# Values estimated by a neural network for materials that may not exist (not simulated directly)

- Cu8TlAl27As18Se18 (space group No. 115): ML-r²SCAN formation energy from the elements -0.68 eV atom⁻¹
- crystalline TaW on a-Al2O3: ML-r²SCAN (remark: a learned potential made the glass) work of separation W_sep without relaxation 3.03 J m-2
- trigonal Ge2As2Te5(0001) grown on cubic Si(100): ML-r2SCAN+rVV10 (remark: this method failed a lab check) work of separation W_sep 0.97 J m-2
- Ba2(CO3)F2 (space group No. 60), migration of the C vacancy, ion charge: 1, path: the easiest: ML-HSE06 on a learned potential's paths activation energy for migration 1.50 eV
- LaDy15YScAl10O42 (space group P42): ML-HSE06 ε_inf 3.81
- amorphous SiO2/HfO2 with an oxide layer of 50% Ba and 50% Ga: ML-r²SCAN (remark: a learned potential made the glass; this method failed a lab check; the HfO2 is largely crystalline) V_th shift -0.747 V
- NaH9C4NO5 (space group No. 5): ML-HSE06 estimated bandgap energy 5.33 eV
- glassy Zn0.66In0.23Sn0.11O1.23: ML-r²SCAN (remark: a learned potential made the glass) static dielectric constant 14.2
- Ni3Cr4O9 (space group C2/c), (110) surface, from the bulk band edges: ML-r²SCAN ionization energy 5.23 eV
- Pd2ZrO6 (space group No. 162), neutral O vacancy, O-rich: ML-r²SCAN formation enthalpy 2.33 eV
- glassy Sb0.16P0.11Te0.73: ML-r2SCAN+rVV10 (remark: a learned potential made the glass) formation energy per atom (E_form) 0.09 eV atom⁻¹
- 1L ZrNCl contacted by ZrC(100): ML-r2SCAN+rVV10 ideal work of separation (unrelaxed) 0.52 J m-2
- Ru2AlGe (space group No. 225): ML-r²SCAN formation energy from the elements -0.54 eV atom⁻¹
- Y5ThN4 (space group No. 12): ML-r²SCAN bare plasma frequency ω_pl 2.65 eV
- tantalum containing dissolved sodium at 400 kelvin: ML-r²SCAN grain boundary segregation free energy -1.05 eV
- XeTe2O2F10 (space group No. 14): ML-r2SCAN+rVV10 CBM effective mass 5.9 m_e